- LaSi₂PdRh (P6/mmm): ML-r2SCAN elastic tensor component C44 73.7 GPa
- CeIn4Ga3Ni (P2/m): ML-r2SCAN elastic tensor component C44 35.8 GPa
- intermetallic TaPt₄Mo (F-43m): ML-r2SCAN elastic tensor component C44 131.7 GPa
- intermetallic Y₄MgMo₂Cu (R-3m): ML-r2SCAN elastic tensor component C44 33.0 GPa
- intermetallic SrYScPd₆ (P-4m2): ML-r2SCAN elastic tensor component C44 43.1 GPa
- SmNiO3 (R-3c): ML-r2SCAN elastic tensor component C44 92.4 GPa
- Fe4NbGa12 (Im-3): ML-r2SCAN elastic tensor component C44 55.3 GPa
- CaCu8Rh4 (I4/mmm): ML-r2SCAN elastic tensor component C44 59.9 GPa
- K4Sb(P2S6)2 (C2/c): ML-r²SCAN+rVV10 elastic tensor component C44 8.9 GPa
- magnesium rhenium silicide Mg₂Re₄Si₅ (Ibam): ML-r2SCAN elastic tensor component C44 110.1 GPa
- La₃PrZn₂Si₄Au₄ (R3m): ML-r2SCAN elastic tensor component C44 44.3 GPa
- intermetallic In₉PtPd₂ (Pmmm): ML-r2SCAN elastic tensor component C44 22.9 GPa